crystal  symmetry  case  functional  remark  result
interface of β-Al0.25In0.25Ga1.5O3 with β-(Al0.625Ga0.375)2O3, strained to β-Al0.75In0.25GaO3 (001)  -  -  an ML model of a dielectric-dependent hybrid+SOC  this method failed a lab check  valence-band offset (β-Al0.25In0.25Ga1.5O3 minus β-Al1.25Ga0.75O3) 0.21 eV
film of hexagonal MoN(11-20) on cubic PaN(111)  -  -  ML-r2SCAN+rVV10  this method failed a lab check  interface separation energy 4.62 J/m²
Sr3Ti on a-HfSiO4  -  -  ML-r2SCAN  a learned potential made the glass  work per unit area to separate the interface without relaxation 2.82 J/m²
bilayer MnTe  -  -  ML-r2SCAN+rVV10  this method failed a lab check  separation work 0.318 J/m²
Rb2PuIn2Te4Se4  P21/c  -  ML-r2SCANh  -  estimated Eg 1.12 eV
BaWO4  P21/c  N on O's site  ML-r2SCAN with HSE06 band edges  further charges may be stable  (0/+1) charge transition level above the VBM 2.06 eV
monolayer phosphorene on CoSi2(111)  -  -  ML-r2SCAN+rVV10  -  energy per unit area to separate the interface into unrelaxed slabs 1.28 J/m²
triclinic Re3TlSe4Cl2  P-1, no. 2  Se-site vacancy  ML-HSE06  further charges may be stable  (0/+1) charge transition level above the VBM 0.46 eV